Estimates from a network trained on simulations for known or invented materials:

Calculations on tetragonal Ni2CoGaSe (nickel cobalt gallium selenide) in P4/nmm with ML-r²SCAN yield a bulk modulus B of 94 GPa.

With ML-r²SCAN, we obtain for rhombohedral HoCr6S8 (holmium chromium sulfide) in R-3 a bulk modulus B of 64 GPa.

Calculations on cubic V6SnP (vanadium tin phosphide) in Pm-3 with ML-r²SCAN yield a bulk modulus B of 201 GPa.

Calculations on tetragonal Sc3Ge3Br2 in I4/mmm with ML-r2SCAN+rVV10 yield a bulk modulus B of 51 GPa.

With ML-r2SCAN+rVV10, we obtain for orthorhombic Y3SbAs2 in Immm a bulk modulus B of 76 GPa.

Calculations on orthorhombic Zr4PdO2 (zirconium palladium oxide) in Cmcm with ML-r²SCAN yield a bulk modulus B of 177 GPa.

Calculations on monoclinic Eu2Pd2Mn intermetallic in C2/c with ML-r²SCAN yield a bulk modulus B of 58 GPa.

Calculations on Ti4CN in C2/m with ML-r²SCAN yield a bulk modulus B of 167 GPa.

With ML-r2SCAN+rVV10, we obtain for Sr2Zr2Fe2As2CO8 in P-1 a bulk modulus B of 66 GPa.

Calculations on tetragonal Mn5Al4Si (manganese aluminum silicide) in P4/mmm with ML-r²SCAN yield a bulk modulus B of 98 GPa.

With ML-r²SCAN, we obtain for hexagonal ordered Ta0.5Nb0.5GaNiIr in P-6m2 a bulk modulus B of 232 GPa.

Calculations on monoclinic ordered TiTe0.5Se1.5 in Pm with ML-r2SCAN+rVV10 yield a bulk modulus B of 29 GPa.

With ML-r²SCAN, we obtain for monoclinic SrHf(AsO4)2 in C2/m a bulk modulus B of 49 GPa.

With ML-r²SCAN, we obtain for La3GaSi in P21/m a bulk modulus B of 44 GPa.

With ML-r²SCAN, we obtain for trigonal Y4Hf6Mn4N11 (yttrium hafnium manganese nitride) in P-3m1 a bulk modulus B of 187 GPa.

Calculations on monoclinic BaCdTi2O6 (barium cadmium titanium oxide) in C2/c with ML-r²SCAN yield a bulk modulus B of 75 GPa.

Calculations on cubic Ag9Ca4S3 (silver calcium sulfide) in I23 with ML-r²SCAN yield a bulk modulus B of 61 GPa.

Calculations on Mg6CrN5 in P63/mcm with ML-r²SCAN yield a bulk modulus B of 116 GPa.

Calculations on NaGdRu3Si2As in P63mc with ML-r²SCAN yield a bulk modulus B of 85 GPa.

With ML-r2SCAN+U, we obtain for orthorhombic CoTiTa2O8 (cobalt titanium tantalum oxide) in Immm a bulk modulus B of 213 GPa.

Calculations on tetragonal Pu2Ru2Zr intermetallic in P4/mbm with ML-r²SCAN yield a bulk modulus B of 111 GPa.

Calculations on trigonal Pb3Al3SbSi2O14 in P321 with ML-r²SCAN yield a bulk modulus B of 108 GPa.

With ML-r²SCAN, we obtain for Hg(OH)F in P212121 a bulk modulus B of 45 GPa.

Calculations on monoclinic ZnSe3O9 in Cc with ML-r²SCAN yield a bulk modulus B of 22 GPa.